Estimates for ideal, clean interfaces

Compound & Method & Remark & Result \\
\hline
film of Ta₂AlC(0001) on GdSb(100) & estimated r²SCAN+rVV10 & - & work of separation (WoS) 3.1 J/m2 \\
film of FeNi(001) on Pd₂Ge(112̄1) & estimated r²SCAN+rVV10 & - & work of separation (WoS) 3.4 J/m2 \\
film of RbLuO₂(0001) on tetragonal GeO₂(100) & estimated r²SCAN+rVV10 & - & work of separation (WoS) 0.6 J/m2 \\
film of Ba₂PdF₆(100) on NdSe₂(100) & estimated r²SCAN+rVV10 & - & work of separation (WoS) 1.3 J/m2 \\
I4/mcm Ta2B(211) on Fm-3m Co(110) & estimated r²SCAN+rVV10 & - & work of separation (WoS) 4.5 J/m2 \\
film of ScPd₃(111) on ScB₂(0001) & estimated r²SCAN+rVV10 & - & work of separation (WoS) 4.6 J/m2 \\
Fm-3m Au(111) on P-6m2 MoP(10-11) & estimated r²SCAN+rVV10 & - & work of separation (WoS) 2.4 J/m2 \\
film of RuAl₂(001) on AgScSe₂(101̄2) & estimated r²SCAN+rVV10 & - & work of separation (WoS) 1.4 J/m2 \\
film of VP(101̄0) on NiSi(111) & estimated r²SCAN+rVV10 & - & work of separation (WoS) 2.7 J/m2 \\
Pm-3m YMg(100) on Pm-3m ZrIr3(100) & estimated r²SCAN+rVV10 & - & work of separation (WoS) 4.8 J/m2 \\
film of Hf₃Te₂(001) on CdP₂(010) & estimated r²SCAN+rVV10 & this method failed a lab check: work of separation & work of separation (WoS) 0.3 J/m2 \\
film of fcc Co(110) on BaPbO₃(121) & estimated r²SCAN+rVV10 & this method failed a lab check: work of separation & work of separation (WoS) 3.2 J/m2 \\
film of YTaO₄(001) on NaNO₃(101̄4) & estimated r²SCAN+rVV10 & - & work of separation (WoS) 0.7 J/m2 \\
film of Pb(001) on Sb₂O₃(100) & estimated r²SCAN+rVV10 & this method failed a lab check: a work of adhesion's change between two substrates & interfacial cleavage energy 0.2 J/m2 \\
film of InNbO₄(110) on cubic ZnS(110) & estimated r²SCAN+rVV10 & - & work of separation (WoS) 1.1 J/m2 \\
film of Co₂B(110) on SrSiO₃(101̄) & estimated r²SCAN+rVV10 & this method failed a lab check: work of separation & work of separation (WoS) 1 J/m2 \\
film of WC(101̄0) on CaTe(100) & estimated r²SCAN+rVV10 & this method failed a lab check: work of separation & work of separation (WoS) 0.8 J/m2 \\
film of bcc W(110) on Zr₂Ni(101) & estimated r²SCAN+rVV10 & - & work of separation (WoS) 4.3 J/m2 \\
Im-3m Mo(110) on P-6m2 ZrTe(10-11) & estimated r²SCAN+rVV10 & - & work of separation (WoS) 3.3 J/m2 \\
Pmn21 WTe2(001) on Fm-3m ThN(100) & estimated r²SCAN+rVV10 & - & work of separation (WoS) 1.3 J/m2 \\
film of V(111) on TbZn(100) & estimated r²SCAN+rVV10 & - & work of separation (WoS) 3.6 J/m2 \\
film of cubic HfO₂(111) on PbSe(100) & estimated r²SCAN+rVV10 & - & work of separation (WoS) 0.6 J/m2 \\
Fm-3m Ag(110) on P63mc ZnS(10-10) [4H polytype] & estimated r²SCAN+rVV10 & this method failed a lab check: work of separation & work of separation (WoS) 0.9 J/m2 \\
film of V(100) on SrZn₂As₂(101̄1) & estimated r²SCAN+rVV10 & this method failed a lab check: work of separation & work of separation (WoS) 2.3 J/m2 \\
film of YH₂(111) on YMg(100) & estimated r²SCAN+rVV10 & - & work of separation (WoS) 1.4 J/m2 \\
film of TaN(101̄0) (P6̄2m) on MgCN₂(112̄0) & estimated r²SCAN+rVV10 & this method failed a lab check: work of separation & work of separation (WoS) 2.5 J/m2 \\
film of Pd₂B(110) on BiNbO₄(010) & estimated r²SCAN+rVV10 & this method failed a lab check: work of separation & work of separation (WoS) 0.8 J/m2 \\
Fm-3m NiSi2(110) on P63/mmc La(0001) & estimated r²SCAN+rVV10 & - & work of separation (WoS) 2.8 J/m2 \\
film of W(110) on MgAl₂O₄(001) & estimated r²SCAN+rVV10 & this method failed a lab check: a work of adhesion's change between two substrates & interfacial cleavage energy 1.2 J/m2 \\
film of MgAu(111) on HfN(100) & estimated r²SCAN+rVV10 & - & work of separation (WoS) 1.7 J/m2 \\
Cmcm ZrSi(001) on Fm-3m CeO2(111) & estimated r²SCAN+rVV10 & this method failed a lab check: work of separation & work of separation (WoS) 2.1 J/m2 \\
film of NiSi(111) on Hf(101̄1) & estimated r²SCAN+rVV10 & - & work of separation (WoS) 5.1 J/m2 \\